Machine-learning estimates, not calculations

GaSb [F-43m], Ge migration by the interstitial mechanism, zinc-blende, charge +2 by ML-r²SCAN → migration barrier 1.13 eV
monoclinic HfO<sub>2</sub> [P2<sub>1</sub>/c], vacancy-mediated nitrogen diffusion on the oxygen sublattice, singly positive by ML-estimated r²SCAN → migration barrier 2.24 eV
β-Ga<sub>2</sub>O<sub>3</sub> [C2/m], helium interstitial migration, net charge 0 by estimated r²SCAN → migration barrier 0.55 eV
zinc-blende ZnSe [F-43m], arsenic interstitial migration, singly negative by ML-predicted r²SCAN → migration barrier 0.75 eV
Al2O3 [C2/m], Se migration by the vacancy mechanism, θ-phase, on O's site, paired with a vacancy of O, charge 0 by estimated HSE06 → migration barrier 4.49 eV
zinc-blende AlAs [F-43m], nickel interstitial migration, singly positive by surrogate HSE06 → migration barrier 0.34 eV
SnO2 [P42/mnm], N migration by the interstitial mechanism, rutile, charge -1 by ML-r²SCAN → migration barrier 1.62 eV
SiC [F-43m], Ca migration by the vacancy mechanism, 3C, on Si's site, paired with a vacancy of Si, charge +2 by ML-HSE06 → migration barrier 5.93 eV
Si3N4 [P63/m], P migration by the interstitial mechanism, β-phase, charge +3 by estimated r²SCAN → migration barrier 0.63 eV
hexagonal La<sub>2</sub>O<sub>3</sub> [P-3m1], chlorine interstitial migration, singly positive by estimated HSE06 → migration barrier 1.3 eV
zinc-blende GaP [F-43m], molybdenum interstitial migration, doubly positive by ML-r²SCAN → migration barrier 1.29 eV
zinc-blende ZnTe [F-43m], helium interstitial migration, net charge 0 by surrogate r²SCAN → migration barrier 0.67 eV
ZrO2 [P42/nmc], Ge migration by the interstitial mechanism, tetragonal, charge +4 by ML-estimated r²SCAN → migration barrier 2.44 eV
CdTe [F-43m], Cu migration by the vacancy mechanism, zinc-blende, on Cd's site, paired with a vacancy of Cd, charge -3 by surrogate r²SCAN → migration barrier 1.26 eV
WS2 [P63/mmc], In migration by the interstitial mechanism, bulk 2H, charge +3 by ML-predicted r²SCAN → migration barrier 1.32 eV
wurtzite ZnO [P6<sub>3</sub>mc], cobalt interstitial migration, singly positive by ML-estimated r²SCAN → migration barrier 0.77 eV